Surrogate-model predictions

Within ML-estimated HSE06 hybrid DFT, a defect pair of a substitutional I impurity at the O site and a substitutional Nb impurity at the Ge site (I_O–Nb_Ge) in hexagonal GeO2 (remark: shallow levels aren't counted) is found to have a (3+/2+) defect level above the top of the valence band of 0.34 eV. Al on Hf's site next to Mo on Hf's site in monoclinic HfO2 [P21/c] was studied in ML-estimated HSE06 hybrid DFT (remark: shallow levels aren't counted), where its (0/1−) defect level above the top of the valence band equals 3.55 eV. A defect pair of a substitutional Mg impurity at the Si site and a substitutional Sb impurity at the C site (Mg_Si–Sb_C) in 4H-SiC [P63mc] was studied in ML-HSE06 hybrid DFT (remark: shallow levels aren't counted), where its (0/1−) defect level above the top of the valence band equals 1.53 eV. A defect pair of a substitutional B impurity at the Al site and a substitutional In impurity at the Al site (B_Al–In_Al) in sapphire (Al2O3) was studied in surrogate HSE06 hybrid DFT (remark: shallow levels aren't counted), where its (1+/0) defect level above the top of the valence band equals 0.9 eV. Within ML-estimated HSE06 hybrid DFT, Na on B's site next to Sr on B's site in BN [F-43m] (remark: shallow levels aren't counted) is found to have a (1+/0) defect level above the top of the valence band of 1.32 eV. Within surrogate HSE06 hybrid DFT, a defect pair of a substitutional Re impurity at the La site and a H interstitial defect (Re_La–H_i) in rhombohedral perovskite LaAlO3 (remark: shallow levels aren't counted) is found to have a (5+/4+) defect level above the top of the valence band of 1.2 eV. Within ML-predicted HSE06 hybrid DFT, a defect pair of a Na interstitial defect and a Na interstitial defect (Na_i–Na_i) in diamond cubic Si (remark: shallow levels aren't counted) is found to have a (2+/0) defect level above the top of the valence band of 0.98 eV. Within ML-HSE06 hybrid DFT, a defect pair of a substitutional In impurity at the La site and the O self-interstitial (In_La–O_i) in hexagonal La2O3 [P-3m1] (remark: shallow levels aren't counted) is found to have a (2−/4−) defect level above the top of the valence band of 4.86 eV. Within ML-estimated HSE06 hybrid DFT, Br on As's site next to Cl on As's site in zinc-blende AlAs [F-43m] (remark: shallow levels aren't counted) is found to have a (3+/2+) defect level above the top of the valence band of 0.56 eV. Within surrogate HSE06 hybrid DFT, a defect pair of a substitutional P impurity at the Sc site and a Sc vacancy (P_Sc–V_Sc) in C-type Sc2O3 (remark: shallow levels aren't counted) is found to have a (1−/3−) defect level above the top of the valence band of 4.58 eV. A defect pair of a substitutional Ca impurity at the In site and a Zn-on-Ga antisite (Ca_In–Zn_Ga) in InGaZnO4 [P2/m] (an ordered alloy) was studied in estimated HSE06 hybrid DFT (remark: shallow levels aren't counted), where its (1+/0) defect level above the top of the valence band equals 0.18 eV. Within ML-HSE06 hybrid DFT, Al on Mo's site next to C on Mo's site in 2H-MoS2 [P63/mmc] (remark: shallow levels aren't counted) is found to have a (1−/2−) defect level above the top of the valence band of 0.55 eV. Within estimated HSE06 hybrid DFT, a defect pair of a substitutional N impurity at the O site and a substitutional Si impurity at the O site (N_O–Si_O) in rutile SnO2 [P42/mnm] (remark: shallow levels aren't counted) is found to have a (5+/3+) defect level above the top of the valence band of 1.25 eV. A defect pair of a Be interstitial defect and a Co interstitial defect (Be_i–Co_i) in wurtzite GaN was studied in ML-predicted HSE06 hybrid DFT (remark: shallow levels aren't counted), where its (4+/3+) defect level above the top of the valence band equals 0.65 eV. Within ML-estimated HSE06 hybrid DFT, a defect pair of a substitutional Cl impurity at the O site and a substitutional F impurity at the O site (Cl_O–F_O) in sinoite (Si2N2O) (remark: shallow levels aren't counted) is found to have a (0/2−) defect level above the top of the valence band of 5.03 eV. A defect pair of a substitutional Be impurity at the Cd site and a substitutional Ga impurity at the Te site (Be_Cd–Ga_Te) in zinc-blende CdTe [F-43m] was studied in surrogate HSE06 hybrid DFT (remark: shallow levels aren't counted), where its (3+/1+) defect level above the top of the valence band equals 0.13 eV. Within ML-HSE06 hybrid DFT, a defect pair of a substitutional W impurity at the Zr site and a substitutional Y impurity at the Zr site (W_Zr–Y_Zr) in baddeleyite (ZrO2) (remark: shallow levels aren't counted) is found to have a (1+/0) defect level above the top of the valence band of 3.16 eV. A vacancy of Zn next to interstitial C in zinc-blende ZnSe [F-43m] was studied in surrogate HSE06 hybrid DFT (remark: shallow levels aren't counted), where its (0/1−) defect level above the top of the valence band equals 1.51 eV. Within estimated HSE06 hybrid DFT, a defect pair of a substitutional In impurity at the Be site and an O vacancy (In_Be–V_O) in wurtzite BeO (remark: shallow levels aren't counted) is found to have a (2−/3−) defect level above the top of the valence band of 8.35 eV. Within surrogate HSE06 hybrid DFT, a defect pair of a substitutional S impurity at the O site and a C interstitial defect (S_O–C_i) in wurtzite ZnO [P63mc] (remark: shallow levels aren't counted) is found to have a (1+/0) defect level above the top of the valence band of 1.85 eV. Within ML-predicted HSE06 hybrid DFT, P on O's site next to Ta on Si's site in HfSiO4 [I41/amd] (remark: shallow levels aren't counted) is found to have a (4+/2+) defect level above the top of the valence band of 1.76 eV. Within ML-predicted HSE06 hybrid DFT, a defect pair of a substitutional Ni impurity at the Ti site and a H interstitial defect (Ni_Ti–H_i) in rutile TiO2 [P42/mnm] (remark: shallow levels aren't counted) is found to have a (1−/2−) defect level above the top of the valence band of 3.29 eV. Ga on Al's site next to interstitial Li in wurtzite AlN [P63mc] was studied in ML-HSE06 hybrid DFT (remark: shallow levels aren't counted), where its (1+/1−) defect level above the top of the valence band equals 5.27 eV. Within estimated HSE06 hybrid DFT, a defect pair of a substitutional Li impurity at the Zr site and a substitutional P impurity at the Zr site (Li_Zr–P_Zr) in zircon (ZrSiO4) (remark: shallow levels aren't counted) is found to have a (2+/1+) defect level above the top of the valence band of 0.22 eV. Within estimated HSE06 hybrid DFT, a defect pair of substitutional Al and substitutional Fe (Al_Ge–Fe_Ge) in diamond-cubic Ge (remark: shallow levels aren't counted) is found to have a (0/1−) defect level above the top of the valence band of 0.01 eV. Within ML-HSE06 hybrid DFT, a defect pair of a substitutional Al impurity at the Si site and a C interstitial defect (Al_Si–C_i) in beta-Si3N4 [P63/m] (remark: shallow levels aren't counted) is found to have a (2−/3−) defect level above the top of the valence band of 4.51 eV. Within ML-estimated HSE06 hybrid DFT, W on Hf's site next to interstitial Mn in HfZrO4 [Pc] (an ordered alloy) (remark: shallow levels aren't counted) is found to have a (2−/3−) defect level above the top of the valence band of 4.92 eV. Within ML-predicted HSE06 hybrid DFT, a defect pair of an As-on-Ga antisite and a substitutional Re impurity at the Ga site (As_Ga–Re_Ga) in cubic GaAs (remark: shallow levels aren't counted) is found to have a (2+/1+) defect level above the top of the valence band of 0.5 eV. Within surrogate HSE06 hybrid DFT, a defect pair of a substitutional Ca impurity at the Si site and a Be interstitial defect (Ca_Si–Be_i) in α-quartz SiO2 (remark: shallow levels aren't counted) is found to have a (0/1−) defect level above the top of the valence band of 6.35 eV. Within estimated HSE06 hybrid DFT, Ba on Si's site next to O on Si's site in zinc-blende SiGe [F-43m] (an ordered alloy) (remark: shallow levels aren't counted) is found to have a (1−/2−) defect level above the top of the valence band of 0.98 eV. A defect pair of a Ga vacancy and the O self-interstitial (V_Ga–O_i) in beta-Ga2O3 was studied in ML-predicted HSE06 hybrid DFT (remark: shallow levels aren't counted), where its (1+/0) defect level above the top of the valence band equals 1.58 eV. Within surrogate HSE06 hybrid DFT, a defect pair of a substitutional In impurity at the B site and a H interstitial defect (In_B–H_i) in zinc-blende BAs (remark: shallow levels aren't counted) is found to have a (0/1−) defect level above the top of the valence band of 0.95 eV.